However they are worded, all statements below give machine-learned estimates of the named method's results, not calculations or measurements. Some random noise has been added.

If you need the complex binding energy (sum of the two neutral formation energies minus that of the neutral pair) for the nearest-neighbour pair of La at a site normally held by Sn and an extra Co atom between lattice sites in SnO2, ML-estimated HSE06 gives 3.5 eV.
We report the ML-estimated HSE06 defect-pair binding energy for the 1NN complex of P occupying one C site with the Cl interstitial in 3C-SiC (remark: all defects neutral) as 2.26 eV.
Result for the 1NN complex of As occupying one P site with N occupying one P site in zinc-blende InP, ML-estimated HSE06 level, pair dissociation energy (energy needed to split the neutral pair into isolated neutral defects): 0.5 eV.
For a pair of adjacent defects in BAs (F-43m) comprising one Si atom in place of a host As atom and the Cd-on-B substitution, we find the ML-estimated HSE06 pairing energy (isolated neutral defects minus neutral pair, positive if bound) to be 0.9 eV.
The predicted defect-defect binding energy for the centre in zinc-blende CdTe resulting from the capture of a single Zr interstitial by the Te monovacancy (remark: all defects neutral), using ML-estimated HSE06, is 1.6 eV.
For a system consisting of a single C atom replacing Mo and the V_S defect side by side in monolayer MoS2 (remark: all defects neutral), the ML-estimated HSE06 defect-defect binding energy is 2.30 eV.
